Machine-learning estimates, not calculations

According to ML-r2SCAN, the interstitial Ba atom in the +2 charge state in CdTe (F-43m) (zinc-blende) has a long-range migration barrier of 1.08 eV.
According to estimated r2SCAN, vacancy-mediated W diffusion in CoSi2 (Fm-3m) (fluorite-type, on Si's site, paired with a vacancy of Si) has a kinetic barrier to long-range diffusion of 2.32 eV.
According to ML-r2SCAN, the +3 state of diffusing B interstitials in bulk 2H-WSe2 has a migration barrier of 1.11 eV.
According to surrogate r2SCAN, the Zr_Y–V_Y complex carrying total charge -2 in rhombohedral YOF has a long-range migration barrier of 3.28 eV.
At the ML-predicted r2SCAN level, the Ge_Zn–V_Zn complex, q = 0 in ZnO (wurtzite) shows a migration barrier of 1.7 eV.
According to ML-predicted HSE06, the Ta interstitial carrying total charge 0 in α-Al2O3 has a hopping barrier for long-range diffusion of 2.1 eV.
At the ML-estimated HSE06 level, Mn(i) with charge +4 in monoclinic HfO2 shows a migration barrier of 2.66 eV.
At the surrogate r2SCAN level, Bi on Ir moving with a neighbouring V_Ir in fcc Ir shows a migration barrier of 2.69 eV.
At the ML-predicted HSE06 level, Nb substituting B and migrating via a B vacancy in the -1 charge state in BN (zinc-blende) shows a migration barrier of 3.95 eV.
At the ML-estimated r2SCAN level, Ba interstitial carrying total charge +2 in BeO (P63mc) (wurtzite) shows an energy barrier for diffusion (excluding formation) of 1.69 eV.
According to ML-estimated r2SCAN, the 0 state of Co in interstitial configuration in Cu2O (Pn-3m) (cuprite) has an activation energy for migration of 0.51 eV.
According to ML-predicted HSE06, Se substituting O and migrating via a O vacancy, q = 0 in ZrO2 (P21/c) (monoclinic) has a diffusion barrier of 2.93 eV.
According to estimated DFT (r2SCAN), Au-vacancy-assisted migration of Au-site vanadium in Au (#225) (fcc) has a migration barrier of 0.44 eV.
According to ML-predicted r2SCAN, the Cr_C–V_C complex in rock-salt TiC has a rate-limiting migration barrier of 4.79 eV.
At the estimated r2SCAN level, the +3 state of Y_int in Si2N2O (Cmc21) (orthorhombic) shows a migration barrier of 1.29 eV.
According to ML-estimated HSE06, the -1 state of Br_int in ZnTe (F-43m) (zinc-blende) has a long-range migration barrier of 0.92 eV.
At the ML-estimated r2SCAN level, interstitial Nb diffusion in HfSiO4 (I41/amd) (zircon-type, charge +4) shows a migration barrier of 1.05 eV.
At the ML-estimated r2SCAN level, Ta atom at an interstitial site in the +5 charge state in Y3Al5O12 (Ia-3d) (garnet) shows a hopping barrier for long-range diffusion of 2.15 eV.
According to ML-r2SCAN, the +1 state of Mn_i in wurtzite GaN has a kinetic barrier to long-range diffusion of 1.2 eV.
According to surrogate r2SCAN, vacancy-assisted Ta on Ag sites (with V_Ag) in Ag (fcc) has a migration energy of 0.68 eV.
According to ML-r2SCAN, interstitial zirconium diffusion in GaAs (F-43m) (zinc-blende, charge +4) has a migration enthalpy of 2.28 eV.
According to ML-predicted r2SCAN, vacancy-mediated Co diffusion in SiC (P63mc) (4H, on Si's site, paired with a vacancy of Si, charge -2) has a kinetic barrier to long-range diffusion of 3.21 eV.
At the ML-r2SCAN level, Ni migration by the interstitial mechanism in In2O3 (Ia-3) (bixbyite, charge +1) shows an energy barrier for diffusion (excluding formation) of 0.66 eV.
At the estimated r2SCAN level, Ba_Si bound to a nearest-neighbour Si vacancy with charge +2 in Si (diamond-cubic) shows a hopping barrier for long-range diffusion of 2.81 eV.
According to ML-predicted r2SCAN, interstitial N, q = -1 in LiTaO3 (rhombohedral) has a long-range migration barrier of 0.98 eV.
At the ML-predicted HSE06 level, the interstitial Be atom, q = 0 in SiGe, ordered as zinc blende (the real alloy is random) shows a kinetic barrier to long-range diffusion of 0.67 eV.
At the ML-predicted r2SCAN level, H interstitial [+1] in bulk 2H-MoS2 shows a migration barrier of 0.57 eV.
According to ML-HSE06, N on interstitial sites, q = +1 in HfZrO4 (Pc) (ordered ferroelectric) has a migration barrier of 1.48 eV.
According to ML-predicted r2SCAN, Pt migration by the interstitial mechanism in Sc2O3 (Ia-3) (bixbyite, charge 0) has a migration barrier of 1.62 eV.
At the surrogate r2SCAN level, Cr on interstitial sites in charge state 0 in BAs (zinc-blende) shows a diffusion barrier of 2.39 eV.